# Estimates from a network trained on simulations

[ML-HSE06] Zr2Mg3NaN5 in Cmmm: predicted band gap E_g = 1.9 eV